Crystal, Space group, System, Functional, Remark, Result
ZnSe/ZnxMg1−xSe (x = 0.5) heterostructure (substrate: InAs(110)), -, -, ML-HSE06 with spin–orbit coupling, this method failed a lab check, valence band lineup (ZnSe measured from Zn0.5Mg0.5Se) 0.47 eV
Fe(110) on AlN(10−10) (wurtzite structure), -, -, ML-r2SCAN+rVV10 with HSE06 band edges, -, electron barrier height 2.87 eV
amorphous Si81Mo19 oxynitride with 29% N, -, -, ML-DFT-r2SCAN, a learned potential made the glass, static relative permittivity εr 6.86
"MoP (10-10) [P-6m2] on NbP (001) [I4_1md], coincidence cell 2", -, -, ML-r2SCAN+rVV10, this method failed a lab check, W_sep 4.49 J/m2
trigonal Ra2CdF6, No. 147, -, ML-r2SCAN+rVV10, -, average electron effective mass 0.54 m₀
orthorhombic dicalcium stannide, No. 62, (001) surface plane, ML-DFT-r2SCAN, -, surface energy 0.71 J/m2
Nd2O3 (0001) [P-3m1]/CaTe (100) [Fm-3m], -, -, ML-r2SCAN+rVV10 with HSE06 band edges, 4f levels left out, valence band lineup (Nd2O3 measured from CaTe) -2.42 eV
amorphous Hf90Y10 oxide, -, -, ML-r2SCAN+rVV10, a learned potential made the glass, mass per unit volume 9.12 g cm⁻³
monoclinic Li8NiMn3O12, No. 3, "neutral O vacancy (V_O), O-rich", ML-r2SCAN+rVV10, -, formation enthalpy 2.65 eV
bilayer Pt2TlSe3, -, -, ML-r2SCAN+rVV10, this method failed a lab check, work of separation W_sep 0.478 J/m2
tetragonal zinc tin antimonide, No. 122, "(110) surface plane, from the bulk band edges", ML-r2SCAN+rVV10, -, E_vac − E_VBM 4.64 eV
a-TaBiHfOx (Ta:Bi:Hf = 54:31:15), -, -, ML-r2SCAN+rVV10, a learned potential made the glass, mass per unit volume 8.35 g cm⁻³